# Machine-learning estimates for known or invented materials (not simulated directly)

tetragonal In$_{2}$MgGeP$_{4}$ (space group I$\bar{4}$2m, tetragonal) / ML-HSE06 / estimated band gap E$_{g}$ 2.03 eV
SrCa2Tl4NiF12 (space group P2/c) / ML-HSE06 / estimated band gap E$_{g}$ 5.06 eV
rhombohedral Mg$_{12}$Ge$_{7}$Sb (space group R$\bar{3}$, rhombohedral) / ML-HSE06 / estimated band gap E$_{g}$ 0.00 eV
tetragonal intermetallic V$_{2}$MnRu$_{3}$ (space group P4/mmm, tetragonal) / ML-HSE06 / estimated band gap E$_{g}$ 0.00 eV
monoclinic SeSn$_{3}$S$_{4}$ (space group Pm, monoclinic) / ML-G0W0 with spin-orbit coupling / estimated band gap E$_{g}$ 1.21 eV
triclinic strontium molybdenum oxide Sr$_{14}$Mo$_{14}$O$_{39}$ (space group P1, triclinic) / ML-HSE06 / estimated band gap E$_{g}$ 0.93 eV
tetragonal scandium monoselenide (space group P4/nmm, tetragonal) / ML-HSE06 / estimated band gap E$_{g}$ 0.00 eV
triclinic NaGeSi$_{2}$BO$_{8}$ (space group P$\bar{1}$, triclinic) / ML-evGW0 / estimated band gap E$_{g}$ 8.66 eV
SrZn3O4 (space group P2/c) / ML-HSE06 / estimated band gap E$_{g}$ 3.06 eV
orthorhombic CrAlCsFrF$_{10}$ (space group Immm, orthorhombic) / ML-HSE06 / estimated band gap E$_{g}$ 2.90 eV
tetragonal VCr$_{2}$Co$_{2}$CuS$_{8}$ (space group P4/mmm, tetragonal) / ML-HSE06 / estimated band gap E$_{g}$ 0.00 eV
orthorhombic KRbGeO$_{3}$ (space group Cmcm, orthorhombic) / ML-HSE06 / estimated band gap E$_{g}$ 4.77 eV
hexagonal barium strontium gold carbide BaSrAu$_{4}$C$_{4}$ (space group P6$_{3}$/mmc, hexagonal) / ML-HSE06 / estimated band gap E$_{g}$ 0.00 eV
Ba3Sn3Bi4 (space group Pm) / ML-HSE06 with spin-orbit coupling / estimated band gap E$_{g}$ 0.00 eV
C11H14N2O (space group C2/c) / ML-HSE06 / estimated band gap E$_{g}$ 4.34 eV
orthorhombic arsenic (space group Cmmm, orthorhombic) / ML-HSE06 / estimated band gap E$_{g}$ 0.00 eV